Neural-network predictions for real and hypothetical materials (not first-principles results).

With ML-r2SCAN+rVV10 with HSE06 band edges, we obtain for hexagonal MoSe₂(0001) with a β′-NbRu(111) overlayer (remark: this method failed a lab check) an electron barrier of 0.6 eV. Calculations on SiO₂(001) (P4₃2₁2) with a fcc Pt(100) overlayer with ML-r2SCAN+rVV10 with HSE06 band edges (remark: this method failed a lab check) yield an electron barrier of 4.3 eV. Calculations on monoclinic Te₂O₅(001) with a MAX-phase Zr₂InN(0001) overlayer with ML-r2SCAN+rVV10 with HSE06 band edges (remark: this method failed a lab check) yield an electron barrier of 0.6 eV. Calculations on hexagonal BN(0001) with a rutile RuO₂(110) overlayer with ML-r2SCAN+rVV10 with HSE06 band edges (remark: this method failed a lab check) yield an electron barrier of 4.4 eV. With ML-r2SCAN+rVV10 with HSE06 band edges, we obtain for tetragonal Zr₃GeO₈(001) with an orthorhombic Cu₂GeTe₃(121) overlayer (remark: this method failed a lab check) an electron barrier of 1.5 eV. Calculations on L-Mg₂NF(001) with a tetragonal TiAl₃(001) overlayer with ML-r2SCAN+rVV10 with HSE06 band edges (remark: this method failed a lab check) yield an electron barrier of 1.1 eV. With ML-r2SCAN+rVV10 with HSE06 band edges, we obtain for rhombohedral Ga₂O₃(0001) with a L10 NbIr(110) overlayer (remark: this method failed a lab check) an electron barrier of 0.8 eV. With ML-r2SCAN+rVV10 with HSE06 band edges, we obtain for cubic CaS(100) with a hexagonal Hf₅Al₃N(10-11) overlayer (remark: this method failed a lab check) an electron barrier of 0.4 eV. Calculations on P63/mcm Nb5N6(10-10) on I4/mmm Tb2O2Te(103) with ML-r2SCAN+rVV10 with HSE06 band edges (remark: this method failed a lab check; 4f levels left out) yield an electron barrier of 0.3 eV. Calculations on rock-salt LiF(100) with a rock-salt HoAs(100) overlayer with ML-r2SCAN+rVV10 with HSE06 band edges (remark: this method failed a lab check; 4f levels left out) yield an electron barrier of 4.9 eV. Calculations on MgRh₂Se₄(0001) (R-3m) with a hexagonal SrPd₅(0001) overlayer with ML-r2SCAN+rVV10 with HSE06 band edges (remark: this method failed a lab check) yield an electron barrier of 0.4 eV. With ML-r2SCAN+rVV10 with HSE06 band edges, we obtain for cubic Sc₂O₃(110) with a cubic ScSe(100) overlayer (remark: this method failed a lab check) an electron barrier of 1.0 eV. Calculations on chalcopyrite AgInTe₂(001) with a bcc Na(110) overlayer, fit 3 with ML-r2SCAN+rVV10 with HSE06 band edges (remark: this method failed a lab check) yield an electron barrier of 0.1 eV. With ML-r2SCAN+rVV10 with HSE06 band edges, we obtain for Pnma Ni2Si(100) on F-43m BP(111)B (remark: this method failed a lab check) an electron barrier of 1.4 eV. Calculations on tetragonal Sm₂O₂Te(103) with a trigonal HfTe₂(0001) overlayer with ML-r2SCAN+rVV10 with HSE06 band edges (remark: this method failed a lab check; 4f levels left out) yield an electron barrier of 1.8 eV. Calculations on fluorite CaF₂(110) with a bcc Cs(110) overlayer with ML-r2SCAN+rVV10 with HSE06 band edges (remark: this method failed a lab check) yield an electron barrier of 1.8 eV. Calculations on rhombohedral RbYS₂(0001) with a tetragonal NbAs(001) overlayer with ML-r2SCAN+rVV10 with HSE06 band edges (remark: this method failed a lab check) yield an electron barrier of 3.0 eV. With ML-r2SCAN+rVV10 with HSE06 band edges, we obtain for trigonal CaMg₂Bi₂(0001) with an orthorhombic Co₂Si(100) overlayer (remark: this method failed a lab check) an electron barrier of 0.5 eV. Calculations on cubic C(110) with a tetragonal NbP(001) overlayer with ML-r2SCAN+rVV10 with HSE06 band edges (remark: this method failed a lab check) yield an electron barrier of 4.4 eV. Calculations on rhombohedral SrCeN₂(10-14) with a monoclinic Ni₃Sn₄(001) overlayer with ML-r2SCAN+rVV10 with HSE06 band edges (remark: this method failed a lab check) yield an electron barrier of 0.5 eV. With ML-r2SCAN+rVV10 with HSE06 band edges, we obtain for anti-bixbyite Mg₃P₂(100) with a tetragonal V₈N(100) overlayer (remark: this method failed a lab check) an electron barrier of 0.4 eV. With ML-r2SCAN+rVV10 with HSE06 band edges, we obtain for I4/mmm SrGa4(101) on I4/mmm La2O2Te(103) (remark: this method failed a lab check) an electron barrier of 1.2 eV. Calculations on hexagonal AlN(11-20) with a B2 HoRh(110) overlayer with ML-r2SCAN+rVV10 with HSE06 band edges (remark: this method failed a lab check; 4f levels left out) yield an electron barrier of 2.6 eV. With ML-r2SCAN+rVV10 with HSE06 band edges, we obtain for hexagonal AlN(0001)A with a rhombohedral Bi(0001) overlayer, fit 2 (remark: this method failed a lab check) an electron barrier of 2.5 eV.